# Surrogate-model predictions for possibly hypothetical materials (not first-principles results)

YbPd3S4 [No. 223] by ML-r2SCAN meta-GGA => resistivity at 300 K 84 μΩ cm
SrCInN(041) surface [No. 63] by ML-r2SCAN meta-GGA => work function 2.92 eV
interface between Nb3Ir and InGaAs2(001) by ML-r2SCAN with HSE06 band edges (remark: this method failed a lab check) => electron barrier -0.06 eV
VPBr2 [No. 12], temperature: 300 by ML-r2SCAN+rVV10 => mean lattice thermal conductivity with one isotope of each element at 300 K by the Boltzmann equation in r2SCAN 4.7 W/(m K)
interface between Sb and ZnO(0001) by ML-r2SCAN meta-GGA => interface energy 0.91 J/m²
InGaAs (In content 81.25%)/GaAs on a (001) InP substrate by ML-HSE06 + spin-orbit coupling (remark: this method failed a lab check) => electron barrier from the first layer into the second 0.35 eV
Mg(10-10)/monolayer ZrSe2 by ML-r2SCAN+rVV10 => unrelaxed work of separation 0.80 J/m²
amorphous Ga2O3–La2O3 (69 mol% Ga2O3, 31 mol% La2O3) by ML-r2SCAN meta-GGA (remark: a learned potential made the glass) => formation energy -2.69 eV/atom
In0.375Al0.25Ga0.375Sb/InAlAs (In content 56.25%) on a (001) In0.75Al0.25Sb substrate by ML-HSE06 + spin-orbit coupling (remark: this method failed a lab check) => electron barrier from the first layer into the second -0.48 eV
interface between largely disordered ZnPt and a-ZrO2, with 2 O/nm² at the interface by ML-r2SCAN meta-GGA (remark: a learned potential made the glass; this method failed a lab check) => effective work function 4.77 eV
Cs3ReO4 [No. 121] by ML-r2SCAN meta-GGA => bulk modulus 26.5 GPa
Sc4Ir5Sn [No. 123] by ML-r2SCAN meta-GGA => formation energy -0.92 eV/atom
AuFeGa2 [No. 65] by ML-r2SCAN meta-GGA => formation energy -0.07 eV/atom
Tl3CuTeSe [No. 199] by ML-HSE06+D3 => estimated band gap 0.78 eV
SrSeS2 [P-421m], (001) surface by ML-r2SCAN+rVV10 => surface energy 0.58 J/m2
PtTe/monolayer MoSSe (Se side down) by ML-r2SCAN+rVV10 with HSE06 band edges (remark: this method failed a lab check) => electron barrier 1.17 eV
InGaAs (In content 87.5%)/AlAs on a (110) GaAs substrate by ML-HSE06 + spin-orbit coupling (remark: this method failed a lab check) => hole barrier from the first layer into the second 0.92 eV
In2CrF8 [No. 12] by ML-r2SCAN+U and HSE06 => static dielectric constant 6.8
HfNb2Co9 [No. 166] by ML-r2SCAN meta-GGA => estimated band gap 0.00 eV
germanium [No. 139], isolated Rh impurity by ML-r2SCAN meta-GGA => heat of solution from its element -0.35 eV
cubic Ir(111) on monoclinic ScAl3N4(010) [wurtzite (11-20)] by ML-r2SCAN+rVV10 (remark: this method failed a lab check) => work of separation 2.58 J/m²
Ba2SrI4Br2 [No. 139] by ML-r2SCAN meta-GGA => electronic permittivity by r2SCAN 3.74
Al2NiO4 [No. 55] by ML-HSE06 hybrid DFT => estimated band gap 4.97 eV
Be2InPN4 [I-42m], (111) surface, from the bulk band edges by ML-HSE06 hybrid DFT => ionization potential 6.18 eV